formula, space group, system, theory, remark, result
1L-PbI2/Pt(100) interface, -, -, ML-r²SCAN+rVV10 with HSE06 band edges, this method failed a lab check, electron injection barrier 0.9 eV
CaZnSn2, I4/mmm, (114) surface, ML-DFT-PBEsol, -, vacuum work function 3.7 eV
CaHCl, P4/nmm, -, ML-r²SCAN and r²SCAN+rVV10, -, optical permittivity ε_opt 3.5
TcCl3 (2L), -, -, ML-r²SCAN+rVV10, this method failed a lab check, work of separation 0.23 J/m^2
KV2Nb3O9, P-3m1, -, ML-DFT-r2SCAN, -, bulk modulus 180 GPa
MgB2C2, I4/mcm, -, ML-DFT-r2SCAN, -, electronic part of the relative permittivity at the r²SCAN level 9
GaFe2Ni4Pd, C2, -, ML-DFT-r2SCAN, -, formation energy per atom -0.2 eV/atom
V4MoGe(111) slab, P4/mmm, -, ML-DFT-r2SCAN, -, vacuum work function 4.1 eV
Sr5In2P6, Pbam, -, ML-DFT-r2SCAN, -, bulk modulus 50 GPa
NaCdPO4, P-421m, -, ML-DFT-r2SCAN, -, static k value 7
Li3TlCl6, R3, -, ML-r²SCAN+D4, -, bulk modulus 28 GPa
Mg2Ni2Au, P4/mbm, -, ML-DFT-r2SCAN, -, plasma frequency ωp 4.7 eV
Cu2BiAlTe4, I-4, Mg on Cu's site, ML-DD-RSH-CAM, further charges may be stable, transition level ε(+/0) measured from the VBM 1.1 eV
CdIn2Si16As15, P1, -, ML-r²SCAN+rVV10, -, bulk modulus 44 GPa
ZrAgAuIn, F-43m, -, ML-DFT-r2SCAN, -, formation energy per atom -0.4 eV/atom
Al0.4375Ga0.5625As/MgS0.8125Se0.1875 on InP(110), -, -, ML-HSE06 with spin–orbit coupling, this method failed a lab check, conduction-band edge of the second layer above that of the first layer 0.4 eV